Estimated by a model fitted to DFT

surrogate r2SCAN+rVV10 gives Fm-3m Th(100) on Pbcn Mo2C(101) a work of separation of 3.8 J/m².
surrogate r2SCAN+rVV10 gives Fm-3m TiC(100) on Pnma TiB(101) a work of separation of 3.6 J/m².
surrogate r2SCAN+rVV10 gives Pm-3m RuAl(110) on Fd-3m LaNi2(111) a work of separation of 3 J/m².
surrogate r2SCAN+rVV10 predicts that the hexagonal tantalum diboride (0001)/hexagonal neodymium(0001) interface has a work of separation of 4.2 J/m².
surrogate r2SCAN+rVV10 predicts that the tetragonal lithium cyanamide (100)/rhombohedral SrZrN<sub>2</sub>(10-14) interface has a work of separation of 0.7 J/m².
surrogate r2SCAN+rVV10 predicts that the tetragonal yttrium disilicide (103)/hexagonal Ti<sub>2</sub>AlC(0001) interface has a work of separation of 3.6 J/m².
surrogate r2SCAN+rVV10 gives the bcc molybdenum(100)/orthorhombic Cs<sub>2</sub>Se<sub>3</sub>(010) interface (remark: this method failed a lab check: work of separation) a work of separation of 2.1 J/m².
surrogate r2SCAN+rVV10 predicts that C2/m Ni3Sn4(100) on Fm-3m Co(100) has a work of separation of 3.2 J/m².
surrogate r2SCAN+rVV10 gives the cubic YIr<sub>2</sub>(100)/orthorhombic palladium diselenide (001) interface (remark: this method failed a lab check: work of separation) a work of separation of 2.7 J/m².
surrogate r2SCAN+rVV10 gives the cubic potassium chloride (100)/orthorhombic barium magnesium fluoride (010) interface a work of separation of 0.3 J/m².
surrogate r2SCAN+rVV10 predicts that Pm-3m Na3OCl(100) on P42/mnm MgF2(110) has a work of separation of 0.8 J/m².
surrogate r2SCAN+rVV10 gives the antifluorite lithium oxide (111)/trigonal zirconium diselenide (0001) interface a work of separation of 0.4 J/m².